Crystal; Symmetry; Theory; m*_DOS,h [mₑ]
K2Co3F8; C2/m; ML-r²SCAN+U; 14